The (100) surface of ullmannite-type IrBiSe was studied in ML-r2SCAN, where its estimated energy gap at the surface equals 0.27 eV.